Values estimated by a neural network for materials that may not exist

Calculations on the InAsP (P content 87.5%)/AlAsSb (Sb content 87.5%) interface (substrate: In0.875Al0.125As(110)) with ML-HSE06+SOC (remark: this method failed a lab check) yield a VBM of InAs0.125P0.875 relative to AlAs0.125Sb0.875 of -0.52 eV.
With ML-HSE06+SOC, we obtain for Si0.09375Ge0.90625/AlAs0.5P0.5 on GaAs(001) (remark: this method failed a lab check) a VBM of Si0.09375Ge0.90625 relative to AlAs0.5P0.5 of 1.34 eV.
With ML-HSE06+SOC, we obtain for the In0.0625Al0.125Ga0.8125N/In0.25Al0.5Ga0.25N interface (substrate: AlN(0001)) (remark: this method failed a lab check) a VBM of In0.0625Al0.125Ga0.8125N relative to In0.25Al0.5Ga0.25N of 0.01 eV.
With ML-HSE06+SOC, we obtain for the AlAsSb (Sb content 56.25%)/In0.875Ga0.125As0.5P0.5 interface (substrate: InP(001)) (remark: this method failed a lab check) a VBM of AlAs0.4375Sb0.5625 relative to In0.875Ga0.125As0.5P0.5 of 0.23 eV.
Calculations on the InGaP (In content 37.5%)/Al0.8125Ga0.1875As0.75Sb0.25 interface (substrate: GaAs(110)) with ML-HSE06+SOC (remark: this method failed a lab check) yield a VBM of In0.375Ga0.625P relative to Al0.8125Ga0.1875As0.75Sb0.25 of -0.50 eV.
With ML-HSE06+SOC, we obtain for the InGaAs (In content 81.25%)/In0.8125Al0.1875As0.75P0.25 interface (substrate: ZnSe0.5Te0.5(001)) (remark: this method failed a lab check) a VBM of In0.8125Ga0.1875As relative to In0.8125Al0.1875As0.75P0.25 of 0.22 eV.
With ML-HSE06+SOC, we obtain for the InAlAs (In content 25%)/Al0.5Ga0.5As0.1875P0.8125 interface (substrate: GaAs(001)) (remark: this method failed a lab check) a VBM of In0.25Al0.75As relative to Al0.5Ga0.5As0.1875P0.8125 of 0.22 eV.
Calculations on In0.75Ga0.25As/In0.9375Ga0.0625P on InP(001) with ML-HSE06+SOC (remark: this method failed a lab check) yield a VBM of In0.75Ga0.25As relative to In0.9375Ga0.0625P of 0.49 eV.
With ML-HSE06+SOC, we obtain for MgS0.875Te0.125/GaSb on In0.35Ga0.65As(001) (remark: this method failed a lab check) a VBM of MgS0.875Te0.125 relative to GaSb of -2.45 eV.
With ML-HSE06+SOC, we obtain for the Al0.125Ga0.875As0.75Sb0.25/SiGe (Ge content 81.25%) interface (substrate: Si0.25Ge0.75(110)) (remark: this method failed a lab check) a VBM of Al0.125Ga0.875As0.75Sb0.25 relative to Si0.1875Ge0.8125 of -0.08 eV.
Calculations on the InAsP (P content 68.75%)/InGaAs (In content 93.75%) interface (substrate: InAs0.6875Sb0.3125(001)) with ML-HSE06+SOC (remark: this method failed a lab check) yield a VBM of InAs0.3125P0.6875 relative to In0.9375Ga0.0625As of -0.14 eV.
With ML-HSE06+SOC, we obtain for the In0.5Ga0.5As0.9375P0.0625/InAlAs (In content 62.5%) interface (substrate: GaAs(001)) (remark: this method failed a lab check) a VBM of In0.5Ga0.5As0.9375P0.0625 relative to In0.625Al0.375As of 0.12 eV.